| Compound | Symmetry | Functional | Refractive index for 589 nm light polarised normal to the c axis |
|---|---|---|---|
| Li₂ZnS₂ | #156 | ML-r²SCAN shifted to the HSE06 gap | 2.22 |
| BaSrH12N4Cl4 | R-3m | ML-r²SCAN+rVV10 shifted to the HSE06 gap | 1.62 |